Estimated by a model fitted to DFT

| crystal | theory | remark | ideal work of separation (W_sep) [J m⁻²] |
|---|---|---|---|
| cubic GaSb(110) grown on cubic KBr(100) | ML-estimated r2SCAN+rVV10 | - | 0.16 |
| TiSi₂(111) (Fddd) grown on cubic YSb(100) | ML-estimated r2SCAN+rVV10 | - | 1.05 |
| R-3m LaCuO2(01-12) on I4/mcm CsN3(112) | ML-estimated r2SCAN+rVV10 | - | 0.73 |
| trigonal BaMg₂P₂(101̄1) grown on orthorhombic InGaN₂(110) [wurtzite (10-10)] | ML-estimated r2SCAN+rVV10 | - | 1.33 |
| tetragonal HfSiS(001) grown on α-NdB₃O₆(101̄) | ML-estimated r2SCAN+rVV10 | this method failed a lab check: work of separation | 0.44 |
| P21/c MoO2(10-1) on Pm-3m YPt3(111) | ML-estimated r2SCAN+rVV10 | - | 1.87 |
| rock-salt MgO(100) grown on half-Heusler YNiSb(110) | ML-estimated r2SCAN+rVV10 | - | 0.68 |
| I4/mcm Zr2Si(101) on Pm-3m HoRh(111) | ML-estimated r2SCAN+rVV10 | - | 3.67 |
| P63/mmc AlTi4N3(0001) on Fm-3m HfO2(111) | ML-estimated r2SCAN+rVV10 | this method failed a lab check: work of separation | 2.25 |
| cubic MgS(100) grown on pyrochlore Gd₂Ti₂O₇(100) | ML-estimated r2SCAN+rVV10 | - | 0.88 |
| P63/mmc Ti2GaC(0001) on Pnma BaCu2Se2(100) | ML-estimated r2SCAN+rVV10 | this method failed a lab check: work of separation | 3.37 |
| bcc V(110) grown on orthorhombic IrGe(001) | ML-estimated r2SCAN+rVV10 | - | 4.45 |
| rock-salt KI(100) grown on cubic CsH(100) | ML-estimated r2SCAN+rVV10 | - | 0.17 |
| cubic HfRu(110) grown on C-type Pr₂O₃(110) | ML-estimated r2SCAN+rVV10 | this method failed a lab check: work of separation | 1.89 |
| cubic TmAu(111) grown on cubic NdSe(100) | ML-estimated r2SCAN+rVV10 | - | 1.52 |
| Cmcm TaB(010) on I4/mcm Mo2B(101) | ML-estimated r2SCAN+rVV10 | - | 5.76 |